Predictions of a model fitted to DFT for known or invented materials (not first-principles results):

Calculations on a TaMgO(10-1) slab in C2/m, monoclinic with ML-r2SCAN meta-GGA yield a surface energy per unit area of 1.32 J m⁻².
Calculations on the (001) surface of PbF4 in I4/mmm with ML-r2SCAN+rVV10 yield a surface energy per unit area of 0.26 J m⁻².
With ML-r2SCAN meta-GGA, we obtain for a MgNi gate on amorphous SiO2 (remark: a learned potential made the glass; this method failed a lab check) an effective work function (EWF) of 3.37 eV.
Calculations on Sn6Fe4Ca in I-42m, tetragonal with ML-r2SCAN meta-GGA yield a ħω_p of 1.71 eV.
Calculations on BaSb2O6 in Cmcm, orthorhombic with ML-r2SCAN meta-GGA yield a Tr(κL)/3 of the isotopically pure material at 300 K (BTE, r2SCAN functional) of 6.2 W m⁻¹ K⁻¹.
With ML-r2SCAN meta-GGA, we obtain for RbCuCrSe3 in Cmcm an estimated band gap of 0.00 eV.
With ML-r2SCAN, quasi-harmonic to first order, we obtain for Al5YBN7 in R3m, rhombohedral a r²SCAN orientation-averaged coefficient of linear thermal expansion at 300 K of 3.8 ppm/K.
Calculations on CaAl2/Si(110), with Zn segregated at the interface with ML-r2SCAN meta-GGA yield an interface energy per unit area of 0.56 J m⁻².
Calculations on Fm-3m LiI(100) on Fm-3m KH(100) with ML-r2SCAN+rVV10 with HSE06 band edges yield a VBO (LiI − KH) of -0.39 eV.
Calculations on Zn15SrS16 in P3m1, trigonal with ML-r2SCANh yield a formation enthalpy of -1.08 eV per atom.
Calculations on Cu3Au(111) on In2O3(0001) (corundum structure) with ML-r2SCAN+rVV10 with HSE06 band edges yield a barrier height ΦBn of -0.02 eV.
Calculations on Ti(0001) on a CaO(001) (rock salt structure) substrate with ML-r2SCAN+rVV10 with HSE06 band edges yield a barrier height ΦBn of 1.04 eV.